Estimates from a network trained on simulations for real and hypothetical materials (not simulated directly):

## SrErBi3Si3O13 [P63]
ML-DFT (r2SCAN) results
ΔE_f: -2.61 eV/atom

## W2NiRh [Pmm2]
ML-DFT (r2SCAN) results
ΔE_f: -0.06 eV/atom

## Mg12PTe10Br [Pnnm]
ML-r2SCAN+rVV10 results
ΔE_f: -1.00 eV/atom

## La3MgZnB3 [Fddd]
ML-DFT (r2SCAN) results
ΔE_f: -0.29 eV/atom

## YIr3Cu9 [C2/m]
ML-DFT (r2SCAN) results
ΔE_f: -0.13 eV/atom

## La3Sc4Ga2Sn2Au4 [P-4m2]
ML-DFT (r2SCAN) results
ΔE_f: -0.84 eV/atom

## Na3BiCd2O6 [C2/m]
ML-DFT (r2SCAN) results
ΔE_f: -1.45 eV/atom

## Mo2Co3Au4 [C2/m]
ML-DFT (r2SCAN) results
ΔE_f: 0.16 eV/atom

## Ta3Nb5Al2B3C4 [P3m1]
ML-DFT-PBEsol results
ΔE_f: -0.68 eV/atom

## Ba4PbO5 [I4]
ML-DFT (r2SCAN) results
ΔE_f: -2.49 eV/atom

## MgPbF6 [R-3]
ML-r2SCAN+U results
ΔE_f: -2.77 eV/atom

## Y3Er2Sn5Ir3Pd3 [Pmmm]
ML-DFT-PBEsol results
ΔE_f: -0.82 eV/atom

## SrHfTiN3 [C2/m]
ML-DFT (r2SCAN) results
ΔE_f: -1.68 eV/atom

## Li6Mg2V5Sb5O30 [P1]
ML-DFT (r2SCAN) results
ΔE_f: -2.22 eV/atom

## Zr4Ni3Se [Im-3m]
ML-DFT-PBEsol results
ΔE_f: -0.54 eV/atom

## La3MgIr [C2/m]
ML-DFT (r2SCAN) results
ΔE_f: -0.43 eV/atom

## Ba4Zn [I4/mmm]
ML-DFT (r2SCAN) results
ΔE_f: -0.08 eV/atom

## Pt15H19NSe3S [P-1]
ML-r2SCAN+rVV10 results
ΔE_f: -0.10 eV/atom

## KNi2CoO6 [Cmcm]
ML-r2SCAN+U results
ΔE_f: -1.15 eV/atom

## CsCr2Br6 [P-31m]
ML-r2SCAN+U+rVV10 results
ΔE_f: -1.19 eV/atom

## LiCaSrCl5 [P1]
ML-r2SCAN+rVV10 results
ΔE_f: -2.63 eV/atom

## Sr2Nd2DyInBi3 [I4/mmm]
ML-r2SCAN+rVV10 results
ΔE_f: -0.95 eV/atom

## LaInBiSb [C2221]
ML-r2SCAN+rVV10 results
ΔE_f: -0.77 eV/atom

## Sb8Te3 [R-3m]
ML-r2SCAN+rVV10 results
ΔE_f: -0.04 eV/atom